# Output of a DFT surrogate for materials that may not exist

| Compound | Symmetry | Theory | Effective mass of holes [m₀] |
|---|---|---|---|
| VCdTlCl6 | C2/c | ML-r2SCAN+U+rVV10 | 4 |
| HgMnS4O4N4 | P21/m | ML-r2SCAN | 8 |
| MoBi2O5Cl2 | C2/m | ML-r2SCAN+rVV10 | 1.7 |
| zinc fluorozirconate | R-3 | ML-r2SCAN | 3.0 |
| BeCu2SiSe4 | Pmn21 | ML-r2SCAN | 0.6 |
| trilithium niobate | P4122 | ML-r2SCAN | 5 |
| Y3RbO5 | Pnma | ML-r2SCAN | 5 |
| Hf2U3Ga5Ag12I18 | P1 | ML-r2SCAN+rVV10 | 4 |
| Pt3PdHf2Se12 | P6322 | ML-r2SCAN+rVV10 | 1.0 |
| GaSi3C3N | Pm | ML-r2SCAN | 0.8 |
| lithium gallium disulfide | Pna21 | ML-r2SCAN | 1.2 |
| Ti2BaCaO6 | P2 | ML-r2SCAN+U | 2.4 |
| VSc2Ba3O8 | P-3m1 | ML-r2SCAN+U | 9 |
| CuAuAl2Te4 | I-4 | ML-r2SCAN+rVV10 | 0.5 |
| Nb8Co5As10Ir5 | C2 | ML-r2SCAN | 2.8 |
| zinc fluoborate | C2/m | ML-r2SCAN+rVV10 | 9 |
| magnesium metaphosphate | C2/c | ML-r2SCAN | 4 |
| CaBaSiO4 | P212121 | ML-r2SCAN | 5 |
| PdHf2O6 | P42/mnm | ML-r2SCAN | 2.5 |
| C2H4CdCl2N4 | P1 | ML-r2SCAN+rVV10 | 5 |
| CH3O3PPb | C2/c | ML-r2SCAN+rVV10 | 2.3 |
| GeTeO4 | P21/c | ML-r2SCAN+U | 2.1 |
| VMg5N5 | Cmc21 | ML-r2SCAN | 2.5 |
| Ga4CdNdCsGe2Te5 | Cm | ML-r2SCAN+rVV10 | 0.4 |